Estimated by a model fitted to DFT

When B on In's site next to a vacancy of Ga in InGaZnO4 (P2/m) (an ordered alloy) is calculated with surrogate DFT-HSE06, the binding energy (n-type limit, EF = Ec, > 0 is attractive) is 0.31 eV.
We ran ML-predicted DFT-HSE06 on the (Ag_{Si}–N_{Si}) defect complex in diamond cubic silicon (Fd-3m, cubic) and found that its binding energy ((Ag_{Si}-N_{Si})⁻ from Ag_{Si}⁻ + N_{Si}⁰, > 0 is attractive) is 2 eV.
When the (Mg_{B}–V_{N}) defect complex in zinc-blende boron nitride is calculated with ML-DFT-HSE06, the binding energy (n-type limit, EF = Ec, > 0 is attractive) is 2.33 eV.
When Zr on Sc's site next to interstitial vanadium (V, which isn't a vacancy) in cubic Sc2O3 (Ia-3) is calculated with ML-estimated DFT-HSE06, the binding energy ((Zr_{Sc}-vanadium_{i})²⁻ from Zr_{Sc}⁻ + vanadium_{i}⁻, > 0 is attractive) is 0.64 eV.
When the (C_{Al}–Cd_{Al}) defect complex in corundum (aluminium oxide) is calculated with ML-predicted DFT-HSE06, the binding energy ((C_{Al}-Cd_{Al})³⁻ from C_{Al}²⁻ + Cd_{Al}⁻, > 0 is attractive) is 0.08 eV.
When the (Al_{Si}–Sr_{Si}) defect complex in beta-silicon nitride is calculated with ML-DFT-HSE06, the binding energy ((Al_{Si}-Sr_{Si})⁺ from Al_{Si}⁰ + Sr_{Si}⁺, > 0 is attractive) is 0.9 eV.
When the (Cd_{La}–Cu_{Al}) defect complex in rhombohedral lanthanum aluminum oxide (R-3c, rhombohedral) is calculated with ML-estimated DFT-HSE06, the binding energy (n-type limit, EF = Ec, > 0 is attractive) is -0.06 eV.
When interstitial Cl next to interstitial Na in β-Ga2O3 (C2/m) is calculated with surrogate DFT-HSE06, the binding energy (n-type limit, EF = Ec, > 0 is attractive) is 0.79 eV.
When the (Si_{Zr}–Sr_{Zr}) defect complex in HZO (Pc, monoclinic) (ordered arrangement of the alloy atoms) is calculated with ML-DFT-HSE06, the binding energy (neutral defects, > 0 is attractive) is 1.55 eV.
When Re on Zn's site next to Sr on Zn's site in wurtzite ZnO (P63mc) is calculated with surrogate DFT-HSE06, the binding energy (neutral defects, > 0 is attractive) is 0.07 eV.
We ran estimated DFT-HSE06 on Sn on Si's site next to interstitial F in 4H-SiC (P63mc) and found that its binding energy ((Sn_{Si}-F_{i})⁺ from Sn_{Si}⁰ + F_{i}⁺, > 0 is attractive) is 0 eV.
When the (F_{O}–Mo_{Y}) defect complex in cubic yttrium(III) oxide (Ia-3, cubic) is calculated with ML-estimated DFT-HSE06, the binding energy ((F_{O}-Mo_{Y})²⁺ from F_{O}⁺ + Mo_{Y}⁺, > 0 is attractive) is -0.1 eV.
We ran ML-predicted DFT-HSE06 on the (H_{i}–N_{i}) defect complex in zinc-blende SiGe (ordered arrangement of the alloy atoms) and found that its binding energy (neutral defects, > 0 is attractive) is 2.23 eV.
We ran estimated DFT-HSE06 on interstitial F next to interstitial H in HfO2 (Pca21) and found that its binding energy (neutral defects, > 0 is attractive) is 4.78 eV.
When the (Cl_{O}–Hf_{Zr}) defect complex in m-zirconium oxide is calculated with ML-DFT-HSE06, the binding energy ((Cl_{O}-Hf_{Zr})⁺ from Cl_{O}⁺ + Hf_{Zr}⁰, > 0 is attractive) is 0 eV.
When the (Cu_{i}–Ni_{i}) defect complex in wurtzite gallium(III) nitride (P6_3mc, hexagonal) is calculated with ML-predicted DFT-HSE06, the binding energy ((Cu_{i}-Ni_{i})⁻ from Cu_{i}⁻ + Ni_{i}⁰, > 0 is attractive) is 0.62 eV.
We ran ML-predicted DFT-HSE06 on the (Ga_{Si}–Y_{Si}) defect complex in alpha-quartz silicon dioxide and found that its binding energy ((Ga_{Si}-Y_{Si})⁰ from Ga_{Si}⁰ + Y_{Si}⁰, > 0 is attractive) is 1.19 eV.
We ran ML-predicted DFT-HSE06 on the (Mg_{Ga}–Na_{i}) defect complex in zinc-blende gallium antimonide (F-43m, cubic) and found that its binding energy (EF = Ev + Eg/2, > 0 is attractive) is 0.33 eV.
When the (Ga_{Zr}–V_{O}) defect complex in zirconium orthosilicate (I4_1/amd, tetragonal) is calculated with estimated DFT-HSE06, the binding energy ((Ga_{Zr}-V_{O})⁻ from Ga_{Zr}⁻ + V_{O}⁰, > 0 is attractive) is 1.04 eV.
When the (H_{i}–Ni_{i}) defect complex in wurtzite aluminum nitride is calculated with ML-DFT-HSE06, the binding energy ((H_{i}-Ni_{i})⁺ from H_{i}⁺ + Ni_{i}⁰, > 0 is attractive) is 0.71 eV.
When the (Ba_{Ga}–V_{Ga}) defect complex in zinc-blende gallium(III) arsenide is calculated with ML-predicted DFT-HSE06, the binding energy ((Ba_{Ga}-V_{Ga})⁴⁻ from Ba_{Ga}⁻ + V_{Ga}³⁻, > 0 is attractive) is -0.13 eV.
We ran surrogate DFT-HSE06 on the (Mn_{La}–Nb_{La}) defect complex in hexagonal lanthanum(III) oxide and found that its binding energy ((Mn_{La}-Nb_{La})⁴⁻ from Mn_{La}³⁻ + Nb_{La}⁻, > 0 is attractive) is 0.28 eV.
We ran estimated DFT-HSE06 on the (P_{Ge}–Se_{Ge}) defect complex in germanium-I and found that its binding energy ((P_{Ge}-Se_{Ge})⁺ from P_{Ge}⁺ + Se_{Ge}²⁺ + 2 e⁻, > 0 is attractive) is 0.47 eV.
We ran ML-DFT-HSE06 on the (Hf_{Al}–Cr_{i}) defect complex in zinc-blende aluminum arsenide (F-43m, cubic) and found that its binding energy (neutral defects, > 0 is attractive) is 0.57 eV.
We ran estimated DFT-HSE06 on the (Na_{In}–Ti_{In}) defect complex in zinc-blende indium(III) phosphide (F-43m, cubic) and found that its binding energy ((Na_{In}-Ti_{In})⁻ from Na_{In}²⁻ + Ti_{In}⁺, > 0 is attractive) is 0.73 eV.
When the (In_{C}–O_{C}) defect complex in diamond (carbon) is calculated with surrogate DFT-HSE06, the binding energy ((In_{C}-O_{C})²⁻ from In_{C}⁻ + O_{C}⁻, > 0 is attractive) is 3.55 eV.
We ran estimated DFT-HSE06 on the (Cd_{Mg}–Mn_{Mg}) defect complex in magnesia (Fm-3m, cubic) and found that its binding energy ((Cd_{Mg}-Mn_{Mg})²⁺ from Cd_{Mg}⁰ + Mn_{Mg}²⁺, > 0 is attractive) is 0.18 eV.